These calculated values have been blurred a little, so none is exact.

The table lists the approximate dielectric-dependent hybrid with spin–orbit coupling electron barrier from the first layer into the second for the interface of β-Al0.75Ga1.25O3 with β-Al0.5Ga1.5O3 (substrate: β-Al0.5Ga1.5O3(001)) as about -0.3 eV.
Approximate HSE06 with spin–orbit coupling electron barrier from the first layer into the second for the interface of InAs with Al0.875Ga0.125Sb (substrate: GaSb(001)): 1.18 eV.
[approximate HSE06 with spin–orbit coupling] The electron barrier from the first layer into the second for the interface of In0.125Ga0.875Sb with Zn0.625Cd0.375S0.25Te0.75 (substrate: GaSb(110)) (remark: this method failed a lab check: barrier for electrons) is about -0.17 eV.
The electron barrier from the first layer into the second for the interface of GaAs0.3125Sb0.6875 with AlP0.3125Sb0.6875 (substrate: InP(001)), according to approximate HSE06 with spin–orbit coupling, is 0.25 eV.
For a system consisting of PbHfO3/SrZr0.75Sn0.25O3 on PbHfO3(001) (remark: this method failed a lab check: barrier for electrons), the approximate dielectric-dependent hybrid with spin–orbit coupling electron barrier from the first layer into the second is 1.18 eV.
For the electron barrier from the first layer into the second of β-Ga2O3/β-AlGaO3 on β-Al0.5Ga1.5O3(010), approximate dielectric-dependent hybrid with spin–orbit coupling yields about 1.3 eV.
Next is the interface of Si0.90625Ge0.09375 with Si0.125Ge0.875 (substrate: Si(110)), where approximate HSE06 with spin–orbit coupling puts the electron barrier from the first layer into the second at about 0.19 eV.
The value we adopt for the approximate HSE06 with spin–orbit coupling electron barrier from the first layer into the second of the interface of Si0.9375Ge0.0625 with Si0.8125Ge0.1875 (substrate: Si0.75Ge0.25(001)) is about -0.30 eV.
At the approximate dielectric-dependent hybrid with spin–orbit coupling level, the electron barrier from the first layer into the second for the interface of AgNbO3 with KNbO3 (substrate: AgNbO3(001)) (remark: this method failed a lab check: barrier for electrons) is 0.22 eV.
We consider the interface of Zn0.0625Cd0.9375S0.125Te0.875 with CdTe (substrate: CdTe(001)), for which the approximate HSE06 with spin–orbit coupling electron barrier from the first layer into the second is about 0.22 eV.
